Output of a DFT surrogate for known or invented materials (not simulated directly).

ML-r2SCAN run on Pd5GaAl2 in Pbam, no. 55, one aluminum and one gallium atom with their lattice sites swapped, charge: 0 finished: energy cost of swapping two nearby atoms = 0.15 eV